Approximate values from a learned model for possibly hypothetical materials

Compound	Space group	Functional	Estimated bandgap energy [eV]
ZnCr<sub>2</sub>Te<sub>4</sub>	No. 137	ML-r2SCAN+rVV10	0.00
TaCoGe<sub>2</sub>Te<sub>6</sub>	No. 1	ML-r2SCAN meta-GGA	0.15